Estimated by a model fitted to DFT

β-Ga2O3 (C2/m), H_i defect and Se at a site normally held by O on neighbouring sites by surrogate HSE06 → fixed-charge binding energy for Se_O(+4) + H_i(+1) → Se_O–H_i(+5) -0.98 eV
wurtzite AlN, nearest-neighbor pair of substitutional Sn on the Al sublattice and a Ga_Al substitution by ML-predicted HSE06 → binding energy with the Fermi level at the valence band's top 0 eV
h-BN, As substituting for N next to substitutional Si on the B site by ML-estimated HSE06 → pair binding energy at total charge 0 0.77 eV
sapphire (Al2O3), Zn_Al-Cr_i pair by ML-estimated HSE06 → complex binding energy with E_F at the valence band's top 0.36 eV
zinc-blende InP, complex of a Ga atom occupying a P site and Sb on the In site by ML-predicted HSE06 → binding energy in the neutral charge state 2.25 eV
cubic BAs, nearest-neighbour configuration of In at a site normally held by B and the Hf_B substitutional defect by ML-predicted HSE06 → binding energy with the Fermi level at mid-gap -0.07 eV
Hf0.5Zr0.5O2 in hafnia's polar orthorhombic form, with Hf and Zr in alternate (001) planes, Na on the Hf sublattice directly beside one Ga atom in place of a host Hf atom by ML-HSE06 → binding energy with the Fermi level at mid-gap -0.2 eV
wurtzite ZnO, interstitial K atom paired with O at a site normally held by Zn at nearest-neighbour distance by ML-predicted HSE06 → E_B (neutral) 2.07 eV
B1 MgO, complex of a Mn_Mg substitution and a hydrogen atom at an interstitial site by estimated HSE06 → equilibrium binding energy at the conduction band's bottom 0.41 eV
m-ZrO2, nearest-neighbor pair of Nb substituting for Zr and In substituting for Zr by estimated HSE06 → binding energy for all-neutral constituents 3.5 eV
zinc-blende CdTe, nearest-neighbour configuration of the F interstitial and O at an interstitial site by ML-predicted HSE06 → binding energy of the pair in charge state +1 0.38 eV
β-Si3N4 (P63/m), complex of a H atom at an interstitial site and an extra, interstitial Mn atom by estimated HSE06 → energy gain upon H_i(+1) + Mn_i(+1) → H_i–Mn_i(+2) -0.19 eV
cubic GaP, chlorine at a phosphorus site paired with substitutional iodine on the phosphorus sublattice by ML-estimated HSE06 → binding energy (positive if they attract) (Fermi level at the valence band's top) -1.2 eV
rutile GeO2, 1NN complex of the C_O substitutional defect with interstitial Fe by ML-estimated HSE06 → binding energy (positive if they attract) (C_O(0) + Fe_i(+2) → C_O–Fe_i(+2)) 1.88 eV
wurtzite GaN, complex of the Cu-on-Ga substitution and B occupying one Ga site at nearest-neighbour separation by ML-HSE06 → binding energy of the pair in charge state -2 0.16 eV
α-Ge, Zn_Ge-Mn_i pair by estimated HSE06 → energy gain upon Zn_Ge(-2) + Mn_i(+2) → Zn_Ge–Mn_i(0) 1.46 eV
cubic Sc2O3, Sr on Sc's site next to interstitial Cl by estimated HSE06 → complex binding energy for total charge -1 0.39 eV
4H-SiC, complex of S at a Si site and a F_i interstitial by ML-estimated HSE06 → binding energy of the 0 complex 1.04 eV
SiGe, ordered as zinc blende (the real alloy is random), V_Ge-K_i complex by ML-HSE06 → binding energy associated with v_Ge(0) + K_i(+1) → v_Ge–K_i(+1) 0.75 eV
fluorite CaF2, C_Ca-Cd_Ca complex by surrogate HSE06 → energy released by the reaction C_Ca(-4) + Cd_Ca(-1) → C_Ca–Cd_Ca(-5) 0.78 eV
anatase TiO2, Ga on Ti's site next to interstitial Fe by ML-HSE06 → defect-pair binding energy for Ga_Ti(-1) + Fe_i(+2) → Ga_Ti–Fe_i(+1) 0.47 eV
diamond, B_C-N_i pair by estimated HSE06 → binding energy with the Fermi level at mid-gap 0.69 eV
ZB gallium arsenide, As-on-Ga antisite defect next to an interstitial vanadium atom by ML-DFT-HSE06 → E_bind (neutral pair from neutral constituents, positive = bound) 1 eV
monoclinic HfO2 (P21/c), interstitial Fe beside the O vacancy by surrogate HSE06 → Fermi-level-dependent binding energy at the host's own trapped hole's level -1.48 eV
α-quartz SiO2, C_i defect paired with Zn at a site normally held by Si at nearest-neighbour distance by estimated HSE06 → charge-conserving binding energy for Zn_Si(-2) + C_i(-2) → Zn_Si–C_i(-4) -1.88 eV
hafnon, HfSiO4, nearest-neighbour pair of a vacancy left by a missing Hf atom and an empty Hf lattice site by ML-estimated HSE06 → defect-pair binding energy for v_Hf(-2) + v_Hf(-2) → v_Hf–v_Hf(-4) 0.5 eV
zircon, ZrSiO4, one Si atom in place of a host O atom immediately neighbouring substitutional Li on the Si site by ML-predicted HSE06 → energy gain upon Li_Si(-3) + Si_O(0) → Li_Si–Si_O(-3) 0.86 eV
2H-WSe2 (P63/mmc), Ag on W's site next to Sb on W's site by surrogate HSE06 → binding energy (positive if they attract) (Ag_W(0) + Sb_W(-1) → Ag_W–Sb_W(-1)) 0.13 eV
zinc-blende ZnS, F at a S site next to substitutional Ge on the Zn sublattice by ML-HSE06 → binding energy (positive if they attract) (between neutral defects) 1.28 eV
CuAu-I ordered InGaAs2, Sc_Ga-Sr_Ga complex, an ordered alloy by surrogate HSE06 → binding energy at E_F = the valence band's top 0.02 eV
bixbyite In2O3 (Ia-3), Be_In substitutional defect in the first coordination shell of one Sn atom in place of a host In atom by ML-estimated HSE06 → neutral binding energy 1.89 eV
hexagonal La2O3 (P-3m1), single C atom replacing O paired with the F_i defect at nearest-neighbour distance by ML-estimated HSE06 → complex binding energy, C_O(+6) + F_i(-1) → C_O–F_i(+5) 1.5 eV